The following values are all machine-learning estimates of the named functional's results, rather than calculations or measurements. Some random noise has been added.

As for In(101) on RuB2(210) (ruthenium diboride type) with 2.6 atoms of H per square nanometre where the two meet (remark: not checked against measurements), the relaxed interfacial work of separation with surrogate r²SCAN comes out at 1.41 J m-2.
For Os(0001) on PbF2(110) (fluorite type) with C at a dose of 1.3e15 cm^-2 trapped beneath the film (remark: this method failed a lab check: a work of adhesion's change between two substrates), we find the surrogate r2SCAN+rVV10 work of separation to be 0.3 J m-2.
The value we adopt for the surrogate HSE Eb for neutral defects (positive means attraction) of interstitial Na next to interstitial W in zinc-blende SiGe (F-43m, an ordered alloy) is 0.70 eV.
For a system consisting of the Pt_i defect located at the Si(110)/Pb boundary (remark: an idealized interface), the surrogate r²SCAN segregation energy (minimum dopant energy over interface sites minus its energy within the semiconductor) is -2.2 eV.
Note that the surrogate r²SCAN segregation energy (final minus initial energy as the dopant leaves the semiconductor interior for the best interface site) for interstitial Cr at the plane of contact between HfSi and SiGe(001) (remark: an idealized interface) is -2.6 eV.
With the surrogate HSE functional, the trap binding energy (last interstitial only, all species neutral, positive if trapped) for a complex of one vacancy and two Sb on adjoining lattice sites in diamond-cubic Ge after capturing interstitial B works out to about 4.81 eV.
Entry for a monovacancy with one Se and one N substituted in its first shell in diamond-cubic Ge (Fd-3m) (remark: all defects neutral): surrogate HSE total vacancy-dopant binding energy = 4.20 eV.
The surrogate r²SCAN result for the energy of segregation (dopant at the optimal interface site minus dopant in the semiconductor) of the a-Y2O3/SiGe(001) heterointerface hosting one B atom in place of a host Si atom (remark: an idealized interface; a learned potential made the glass) is -0.5 eV.
Note on Cr(110) bonded to VN(110) (rock salt type) with Zr impurities at 4.2e14 cm⁻² in between (remark: not checked against measurements): relaxed separation work (lower of the values for leaving the impurity on the film or on the substrate) with surrogate r²SCAN is about 2.2 J m-2.
With the surrogate r²SCAN functional, the work of separation (relaxed separated slabs minus the joined interface, per unit area, with the impurity on its preferred side) for the TiAl(101)/ZrO2(210) (polar orthorhombic hafnia structure) stack with 4.3 atoms/nm² of B between the layers (remark: not checked against measurements) works out to about 1.6 J m-2.
In the case of the antimony–aluminum complex (Sb_{P}–Al_{i}) in GaP (gallium monophosphide), the complex binding energy (positive if bound) for neutral defects from surrogate HSE is 0.11 eV.
For In on Ga's site next to Re on Ga's site in zinc-blende GaP (F-43m), the association energy (neutral defects, positive = bound) expected from surrogate HSE is 0.3 eV.
For a cobalt-for-silicon substitution adjacent to an arsenic-for-germanium substitution (CoSi–AsGe) in zinc-blende SiGe (F-43m, ordered alloy phase), the pair binding energy for neutral pair from neutral constituents (isolated defects minus complex) at the surrogate HSE level of theory is about 1.66 eV.
If you need the segregation energy per dopant atom for an extra Mo atom between lattice sites at the junction of Mo3Ge (A15) and Si(001) (remark: an idealized interface), surrogate r²SCAN gives -3.4 eV.
Density functional theory with surrogate r²SCAN puts the dopant segregation energy for Cr at an interstitial site at the interface that Ge(111) forms with TiSi (FeB type) (remark: an idealized interface) at about -2.20 eV.
For LiF(001) (rock salt type) coated with CuAu(101), with 0.42 ML of Zr at the boundary (remark: not checked against measurements), the relaxed separation energy per unit area at the surrogate r²SCAN level of theory is 0.7 J m-2.
